Machine-learning estimates (not simulated directly):

Al0.67Sr0.26B0.07OxNy glass (N/(N+O) = 0.05); ML-r2SCAN with HSE06's shift (remark: a learned potential made the glass; this method failed a lab check); predicted Tauc gap: 5.15 eV
amorphous Hf57Si26Nb17 oxide; ML-r2SCAN with HSE06's shift (remark: a learned potential made the glass; this method failed a lab check); predicted Tauc gap: 4.52 eV